A machine-learned model estimated all of the following values to approximate the stated functional; they are not calculations or measurements. Some random noise has been added.

In the surrogate HSE06 description of an empty Y lattice site immediately neighbouring one C atom in place of a host Y atom in Y2O3 (Ia-3), the neutral complex binding energy is about 5.64 eV.
Surrogate HSE06 neutral-state binding energy for one Ni atom adsorbed on the sheet and the As_S substitutional defect side by side in monolayer WS2: about 2.3 eV.
The pair binding energy (energy of the isolated neutral defects minus that of the neutral pair) for bulk 2H-WSe2 with F at an interstitial site sitting right next to Mo occupying one W site, according to surrogate HSE06, is about 1.25 eV.
The surrogate HSE06 data give the binding energy for the nearest-neighbour pair of Au at a site normally held by Hf and F substituting for O in Hf0.5Zr0.5O2 in hafnia's polar orthorhombic form, with Hf and Zr in alternate (001) planes (remark: all defects neutral) as 4.52 eV.
With the surrogate HSE06 functional, the pair stabilization energy (energy saved by combining two neutral defects into a neutral complex) for the Te_Se substitutional defect as a nearest neighbour of one Li atom in place of a host Zn atom in ZnSe (F-43m) works out to 0.48 eV.
In the case of a single Se atom replacing As and the C_As substitutional defect on neighbouring sites in AlAs (remark: all defects neutral), the binding energy from surrogate HSE06 is 1.87 eV.
The surrogate HSE06 prediction for the neutral-pair binding energy of one Ru atom in an interstitial position immediately neighbouring an interstitial Ag atom in GaAs (F-43m) is about 0.57 eV.
Density functional theory with surrogate HSE06 puts the binding energy (energy released when two neutral defects form a neutral pair) for a complex of Re at a site normally held by Zn and Na at a site normally held by Zn at nearest-neighbour separation in wurtzite ZnO at 3.44 eV.
Method: surrogate HSE06; property: complex binding energy (sum of the two neutral formation energies minus that of the neutral pair); structure: a defect pair in bixbyite In2O3 with Sb occupying one O site next to Te at a site normally held by O; value: 0.5 eV.
For a complex of N on the P sublattice and substitutional Ga on the In site at nearest-neighbour separation in zinc-blende InP, the pairing energy (isolated neutral defects minus neutral pair, positive if bound) at the surrogate HSE06 level of theory is -0.2 eV.
This section concerns Sc at a site normally held by In next to a single Zr interstitial in crystalline InGaZnO4, with Ga and Zn ordered in rows, whose complex binding energy (sum of the two neutral formation energies minus that of the neutral pair) in surrogate HSE06 is 1.1 eV.
Surrogate HSE06 | the nearest-neighbour configuration of Ru at an interstitial site and the Ta_Al substitutional defect in θ-Al2O3 | pairing energy (isolated neutral defects minus neutral pair, positive if bound) | about 2.1 eV
Surrogate HSE06 puts the pairing energy (isolated neutral defects minus neutral pair, positive if bound) for Sc at a site normally held by Mg and Ga substituting for Mg side by side in rock-salt MgO at 0.7 eV.
In this work, the defect-defect binding energy for a pair of adjacent defects in fluorite CaF2 comprising one As atom in place of a host F atom and substitutional Sn on the Ca site (remark: all defects neutral) at the surrogate HSE06 level is about 5.3 eV.
